Surrogate-model predictions

formula  method  remark  result
cubic K2O(111) deposited on cubic AlAs(111)B  ML-predicted r2SCAN+rVV10  -  work of separation per unit area 1.68 J/m^2
B3 BeTe(110) deposited on monoclinic Cu2SiSe3(010)  ML-predicted r2SCAN+rVV10  -  work of separation per unit area 1.18 J/m^2
Cmcm V2B3(010) on R-3c InF3(0001)  ML-predicted r2SCAN+rVV10  this method failed a lab check: work of separation  work of separation per unit area 2.27 J/m^2
Y(0001) on BaF2(111) (fluorite structure)  ML-predicted r2SCAN+rVV10  this method failed a lab check: a work of adhesion's change between two substrates  interface separation energy 0.85 J/m^2
P42/mnm CoGa3(100) on P4/mmm FePt(100)  ML-predicted r2SCAN+rVV10  -  work of separation per unit area 3.47 J/m^2
cubic YPt3(100) deposited on orthorhombic BaB2Se6(001)  ML-predicted r2SCAN+rVV10  this method failed a lab check: work of separation  work of separation per unit area 1.33 J/m^2
rock-salt NbN(100) deposited on hexagonal PtSn(10-10)  ML-predicted r2SCAN+rVV10  -  work of separation per unit area 1.3 J/m^2
orthorhombic CuTe(001) deposited on NaCl-type ThP(100)  ML-predicted r2SCAN+rVV10  -  work of separation per unit area 1 J/m^2
hexagonal WB2(0001) deposited on CaF2-type NiSi2(111)  ML-predicted r2SCAN+rVV10  -  work of separation per unit area 3.94 J/m^2
Ce(001) on Ti-ended Ti2GaC(0001) (211 MAX structure)  ML-predicted r2SCAN+rVV10  this method has passed no lab check, and failed one on pairs that react  interface separation energy 2.97 J/m^2
trigonal ZrTe2(0001) deposited on cubic CsCl(110)  ML-predicted r2SCAN+rVV10  this method failed a lab check: work of separation  work of separation per unit area 0.23 J/m^2
tetragonal Pd4S(110) deposited on fcc Cu(100)  ML-predicted r2SCAN+rVV10  -  work of separation per unit area 3.44 J/m^2
Fm-3m Rh(111) on Cmcm CaAg(010)  ML-predicted r2SCAN+rVV10  -  work of separation per unit area 2.8 J/m^2
hexagonal WC(10-11) deposited on cubic SrF2(111)  ML-predicted r2SCAN+rVV10  this method failed a lab check: work of separation  work of separation per unit area 0.78 J/m^2
I4/m Ti4O5(101) on R-3m CdCl2(0001)  ML-predicted r2SCAN+rVV10  this method failed a lab check: work of separation  work of separation per unit area 1.62 J/m^2
cubic ZrMo2(110) deposited on monoclinic Ga2Se3(010)  ML-predicted r2SCAN+rVV10  this method failed a lab check: work of separation  work of separation per unit area 2.69 J/m^2
rhombohedral Al2O3(01-12) deposited on orthorhombic CsCuO(100)  ML-predicted r2SCAN+rVV10  -  work of separation per unit area 1.02 J/m^2
3C-Ag(100) deposited on L12 ThRh3(111)  ML-predicted r2SCAN+rVV10  -  work of separation per unit area 2.56 J/m^2
Pm-3m HfRu(111) on P6422 TaSi2(0001)  ML-predicted r2SCAN+rVV10  -  work of separation per unit area 5.06 J/m^2
cubic ScAs(100) deposited on cubic LaRu2(110)  ML-predicted r2SCAN+rVV10  -  work of separation per unit area 2.28 J/m^2
P63/mmc Zn(0001) on R-3 Mo3Te4(10-11)  ML-predicted r2SCAN+rVV10  -  work of separation per unit area 0.79 J/m^2
monoclinic TaTe2(20-1) deposited on cubic ScAl3(111)  ML-predicted r2SCAN+rVV10  -  work of separation per unit area 0.84 J/m^2
tetragonal SrNb4O6(001) deposited on tetragonal PbTiO3(210)  ML-predicted r2SCAN+rVV10  this method failed a lab check: work of separation  work of separation per unit area 2.1 J/m^2
Fm-3m KH(110) on Pnma CaSnO3(001)  ML-predicted r2SCAN+rVV10  -  work of separation per unit area 1.1 J/m^2
P-6m2 NbN(10-10) on C2/m TaSb2(20-1)  ML-predicted r2SCAN+rVV10  -  work of separation per unit area 1.07 J/m^2
P63/mmc V2AlC(0001) on R-3c Zr3O(0001)  ML-predicted r2SCAN+rVV10  -  work of separation per unit area 4.63 J/m^2
rhombohedral Sb(0001) deposited on trigonal IrGe4(10-10)  ML-predicted r2SCAN+rVV10  -  work of separation per unit area 0.86 J/m^2
R-3m MoB2(10-11) on Im-3m W(110)  ML-predicted r2SCAN+rVV10  -  work of separation per unit area 6.5 J/m^2
trigonal HfS2(0001) deposited on rhombohedral SbI3(0001)  ML-predicted r2SCAN+rVV10  -  work of separation per unit area 0.2 J/m^2
TaN(10-10) [P-6m2] deposited on cubic MgRh2O4(110)  ML-predicted r2SCAN+rVV10  this method failed a lab check: work of separation  work of separation per unit area 2.28 J/m^2
trigonal Ti3O(0001) deposited on cubic KBr(110)  ML-predicted r2SCAN+rVV10  this method failed a lab check: work of separation  work of separation per unit area 0.75 J/m^2
cubic ZnS(100) deposited on tetragonal LaCuOS(001)  ML-predicted r2SCAN+rVV10  -  work of separation per unit area 1.49 J/m^2